Approximate values from a learned model for materials that may not exist (not calculations).

ML-r2SCAN run on FrRb(BH4)2 (R-3m) finished: mh* (ab plane) = 4.7 m0
ML-r2SCAN run on Er5Os3Ag2 (P4/mmm) finished: DOS(EF) = 0.400 per eV per atom
ML-r2SCAN run on BiTiSbO6 (P-31c) finished: me* in the ab plane = 0.86 m0
ML-r2SCAN run on YMn2Si7Pt4 (P2/m) finished: abs. cross section per particle volume (small sphere in water, 400–700 nm) = 11.4 μm²/μm³
ML-r2SCAN run on CaAg3PtPb (P2/m) finished: Debye-averaged speed of sound = 1.72 km s⁻¹
ML-r2SCAN run on Al2NiAgGe6Ru4 (R3) finished: real permittivity ε′ at 633 nm = 13.2
ML-r2SCAN run on VRhZn2 (Ama2) finished: lowest Drude plasma frequency = 1.79 eV
ML-r2SCAN run on LaCeO2P (P3m1) finished: me* in the ab plane = 19.5 m0
ML-r2SCAN run on Bi2MgHfO6 (R3) finished: widest phononic band gap = 37 cm⁻¹
ML-r2SCAN run on YbMg8Al7Au43 (P4/m) finished: ε2 at 5 eV excluding the intraband (Drude) term = 4.55
ML-HSE06 run on CoSc3O6 (R32) finished: average volume per atom = 10.9 A^3/atom
ML-r2SCAN run on V3ZnRu4 (I4/mmm) finished: minimum principal-axis bare plasma energy ħω_p,min = 2.49 eV
ML-r2SCAN+rVV10 run on Na3NbTe4 (P-43m), at a temperature of 300 K finished: four-phonon percentage of the total scattering rate of heat-carrying phonons = 30.4
ML-r2SCAN run on YbMnIn2 (Cmcm) finished: r.m.s. Fermi speed = 3.94 ×10⁵ m/s
ML-r2SCAN+rVV10 run on cubic YSe (100)/hexagonal MoSe2 (0001) interface finished: interfacial dipole shift = -1.66 eV
ML-r2SCAN+rVV10 run on NiZr2Se6 (C2/m) finished: ε2 at 3 eV excluding the intraband (Drude) term = 7.26